Estimates, from a fitted model

Columns: ML-estimated thermal conductivity k [W/(m K)]; ML-estimated enthalpy of formation from the elements [eV per atom]; ML-estimated volume per atom [Å³]
Ag2Ga4Se7 1.04, -0.61, 24.3
CaZn2Cd2Ge2P6 2.02, -0.38, 21.0
Al2SiS5 3.05, -1.17, 20.4
CoTlO3 5.2, -1.06, 10.77
LiP2 3.42, -0.48, 18.10
SrBeBiS3F 0.98, -1.66, 20.8
Ce2SiBr8O26 1.65, -0.67, 15.55
Ti3Ni3S4 2.73, -1.10, 14.24